Approximate values from a learned model for real and hypothetical materials.

[ML-r2SCAN+rVV10] GaB₇As₈Pb₈S₃₂ [P2₁]: bulk modulus B0 = 28.4 GPa
[ML-r2SCAN] K₂In₄O₇ [P3̄1m], (112̄0) surface plane: ionization potential = 5.42 eV
[ML-r2SCAN] BaCaPd₂O₆ [Pmn2₁], neutral Pd vacancy (VPd), Pd-rich conditions: E_f = 4.76 eV
[ML-r2SCAN+rVV10] amorphous Ta₀.₃₈Si₀.₃Zr₀.₂₆Y₀.₀₆O₂.₁₆ (remark: a learned potential made the glass): Young's modulus = 88 GPa
[ML-r2SCAN] MnWO₃ [C2/c]: high-frequency dielectric constant = 7.73
[ML-r2SCAN] RhTa2O6 [P42/mnm]: elastic shear modulus = 87 GPa
[ML-r2SCAN] GaSiF₅ [Immm]: mh = 2.03 m_e
[ML-r2SCAN] Sc₂Zr₅N₈ [R3̄m]: bulk resistivity at room temperature = 43.7 micro-ohm cm
[ML-r2SCAN] MnAlAs [P4/nmm]: formation energy = -0.31 eV per atom
[ML-HSE06] amorphous silicon lanthanum scandium oxynitride (La/(Si+La+Sc) = 0.16, Sc/(Si+La+Sc) = 0.07, N/(N+O) = 0.35) (remark: a learned potential made the glass): estimated Eg (with band tails) = 4.39 eV
[ML-r2SCAN+rVV10] bilayer LuSbS₄ (remark: this method failed a lab check): work of separation = 0.255 J/m2
[ML-HSE06] amorphous As70Ce27Ti3 oxynitride with 35% N (remark: a learned potential made the glass): estimated Eg (with band tails) = 2.89 eV